Q: What does ML-r2SCAN+rVV10 give for LaCuO₂ (11-20) with a Pd₇Se₄ (110) overlayer, coincidence cell 3 (remark: this method failed a lab check)?
A: The ideal work of separation is 1.20 J/m^2.

Q: What does ML-HSE06 give for a (100) slab of monoclinic VCu₃Sr₂S₆ (space group C2/c) (from the bulk band edges)?
A: The ionization energy is 5.10 eV.